Surrogate-model predictions

With ML-predicted r2SCAN+rVV10, we obtain for P42/mnm IrO2(100) on Pm-3m KTaO3(110) (remark: this method failed a lab check: work of separation) a work of interfacial separation of 2.1 J/m^2.
Calculations on hexagonal Hf₅Si₃(101̄0)/trigonal tantalum hemicarbide (0001) with ML-predicted r2SCAN+rVV10 yield a work of interfacial separation of 4.86 J/m^2.